Crystal, Symmetry, Method, Estimated bandgap [eV]
Ca8PtSn2, C2/m, ML-r²SCAN, 0.00